Rough figures, taken from calculations and perturbed at random

m-HfO2, zirconium substitutional on hafnium next to a zirconium substitutional on hafnium (Zr_Hf–Zr_Hf); approximate HSE; binding energy (Zr_Hf⁰ + Zr_Hf⁰ ⇌ (Zr_Hf–Zr_Hf)⁰, isolated defects minus complex) 0.27 eV
ZnGaInO4 (space group P2/m), nitrogen substitutional on oxygen next to a vacancy on the gallium sublattice (N_O–V_Ga), alloy with ordered site occupancy; approximate HSE (remark: v_Ga can rearrange into a lower defect); binding energy (N_O⁰ + V_Ga³⁻ ⇌ (N_O–V_Ga)³⁻, isolated defects minus complex) -0.75 eV
4H-SiC, fluorine substitutional on carbon next to a phosphorus substitutional on silicon (F_C–P_Si); approximate HSE; binding energy (F_C⁺ + P_Si⁺ ⇌ (F_C–P_Si)²⁺, isolated defects minus complex) 0.31 eV